Machine-learning estimates, not calculations

{"compound": "bcc Mo (100) on a monoclinic V2O5 (001) substrate", "method": "ML-r2SCAN+rVV10", "remark": "this method failed a lab check: work of separation", "work of separation per unit area [J/m²]": 2.94}
{"compound": "cubic ZrRh3 (110) on a hexagonal MoN (10-10) substrate", "method": "ML-r2SCAN+rVV10", "work of separation per unit area [J/m²]": 3.85}
{"compound": "fcc Cu (110) on a CsCl-type PrCd (100) substrate", "method": "ML-r2SCAN+rVV10", "work of separation per unit area [J/m²]": 2.65}
{"compound": "tetragonal MgSiAs2 (100) on a β-Ba2TiO4 (010) substrate", "method": "ML-r2SCAN+rVV10", "work of separation per unit area [J/m²]": 1.57}
{"compound": "hexagonal WN (10-12) on a tetragonal Zr3Te (100) substrate", "method": "ML-r2SCAN+rVV10", "work of separation per unit area [J/m²]": 3.82}
{"compound": "β-W (110) on a cubic LaZn (100) substrate", "method": "ML-r2SCAN+rVV10", "work of separation per unit area [J/m²]": 3.68}
{"compound": "L21 Co2FeSi (110) on a hexagonal WC (10-10) substrate", "method": "ML-r2SCAN+rVV10", "work of separation per unit area [J/m²]": 4.23}
{"compound": "hexagonal AuSn (10-11) on a tetragonal Ba3In2O6 (001) substrate", "method": "ML-r2SCAN+rVV10", "remark": "this method failed a lab check: work of separation", "work of separation per unit area [J/m²]": 0.96}